Estimates for ideal, clean interfaces

Task: estimate the ML-predicted r²SCAN+rVV10 result for cubic ZnSe(110)/rhombohedral BaGeF6(11-20).
Answer: work of interfacial separation 0.2 J/m2